Machine-learning estimates, not calculations

{"compound": "Pm-3m NdZn(110) on R-3c InF3(0001)", "method": "surrogate r²SCAN+rVV10", "remark": "this method failed a lab check: work of separation", "work of interfacial separation [J/m^2]": 2.37}
{"compound": "cubic PbSe(110) with an orthorhombic ThSe2(100) overlayer", "method": "surrogate r²SCAN+rVV10", "work of interfacial separation [J/m^2]": 0.31}